Estimated by a model fitted to DFT

formula, symmetry, system, theory, result
ZrO2, -, "0 state of the S_O–V_O complex, tetragonal", estimated HSE06, kinetic barrier to long-range diffusion 2.88 eV
SiC, F-43m, "vacancy-assisted Zn on Si sites (with V_Si) carrying total charge -2, 3C", estimated r2SCAN, diffusion barrier 4.09 eV